Surrogate-model predictions

zinc-blende SiGe (F-43m), single Sc atom replacing Si in the first coordination shell of a vacancy left by a missing Si atom, an ordered alloy by estimated HSE06 (remark: shallow levels aren't counted) -> transition level below conduction band (-2/-3) 0.05 eV
ZB GaAs, interstitial Mn atom adjacent to Zr substituting for Ga by estimated HSE06 -> binding energy (positive if they attract) (Fermi level at mid-gap) 0.04 eV
wurtzite GaN (P63mc), single Ga vacancy paired with the Cu_i defect at nearest-neighbour distance by ML-HSE06 -> binding energy (positive if they attract) (v_Ga(-2) + Cu_i(+1) → v_Ga–Cu_i(-1)) 3.94 eV
Cu2O, S_i(-2), cuprite by ML-r2SCAN -> long-range migration barrier 0.76 eV
4H-SiC (P63mc), In on C's site next to interstitial N by ML-predicted HSE06 -> neutral binding energy 1.02 eV
β-Ga2O3 (C2/m), 1NN complex of F on the O sublattice with Fe at an interstitial site by estimated HSE06 -> binding energy associated with F_O(+1) + Fe_i(0) → F_O–Fe_i(+1) 0.15 eV
polar orthorhombic HfO2, C_Hf-Cu_Hf complex by ML-predicted HSE06 (remark: shallow levels aren't counted) -> E(0/-1) − E_VBM 1.23 eV
ZnTe, diffusing C interstitials carrying total charge 0, zinc-blende by surrogate r2SCAN -> migration enthalpy 0.59 eV
diamond cubic Si, substitutional Pt on the Si sublattice beside Mg in place of one Si atom by estimated HSE06 (remark: shallow levels aren't counted) -> ε(-1/-2) − E_V 1.13 eV
Hf0.5Zr0.5O2 in hafnia's polar orthorhombic form, with Hf and Zr in alternate (001) planes, substitutional Ga on the Hf sublattice beside a Cd_Hf substitution by ML-predicted HSE06 (remark: shallow levels aren't counted) -> transition level above valence band (-1/-2) 1.42 eV
α-quartz GeO2 (P3121), Zn_Ge-V_O pair by surrogate HSE06 (remark: shallow levels aren't counted) -> E(0/-1) − E_VBM 4.03 eV
TaN, Hf_Ta-V_Ta pair, WC-type by estimated r2SCAN -> migration barrier 4.12 eV
AlAs (F-43m), Se hopping via vacancies, zinc-blende, on As's site, paired with a vacancy of As, charge 0 by surrogate HSE06 -> diffusion barrier 2.69 eV
periclase (MgO), F at a site normally held by O next to the V_Mg defect by surrogate HSE06 -> binding energy when E_F lies at the valence band's top 0.25 eV
theta-Al2O3, Sr on Al's site next to Sr on Al's site by ML-estimated HSE06 -> binding energy when E_F lies at the conduction band's bottom -0.24 eV
crystalline InGaZnO4, with Ga and Zn ordered in rows, complex of Si substituting for O and Y replacing a Ga atom by surrogate HSE06 (remark: shallow levels aren't counted) -> depth of the +2/+1 level below the CBM 1.01 eV
wurtzite ZnO, N substituting for O with Lu at a site normally held by Zn as its nearest neighbour by surrogate HSE06 -> binding energy (attraction positive) for Lu_Zn(+1) + N_O(-1) → Lu_Zn–N_O(0) 0.67 eV
InP (F-43m), migration of interstitial Cl, zinc-blende, charge +3 by ML-HSE06 -> activation energy for migration 1.66 eV
ZrSiO4 (I41/amd), O-site Cl with an adjacent O vacancy carrying total charge +1, zircon-type by surrogate r2SCAN -> migration barrier 4.11 eV
bulk 2H-WS2, Na on W's site next to a vacancy of W by ML-HSE06 (remark: shallow levels aren't counted) -> distance of the -2/-3 level below the conduction band 0.29 eV
rhombohedral LaAlO3, substitutional P on the O site in the first coordination shell of K on the Al sublattice by ML-predicted HSE06 -> fixed-charge binding energy for K_Al(-2) + P_O(+5) → K_Al–P_O(+3) 3.83 eV
monoclinic ZrO2 (P21/c), Sc_Zr-Te_O complex by ML-HSE06 -> charge-conserving binding energy for Sc_Zr(-1) + Te_O(+6) → Sc_Zr–Te_O(+5) 1.99 eV
wurtzite BeO, Mo_int(0) by estimated HSE06 -> migration barrier 1.66 eV
hafnon, HfSiO4, Cd on Hf's site next to Mg on Hf's site by ML-estimated HSE06 -> binding energy of the pair in charge state -3 -0.23 eV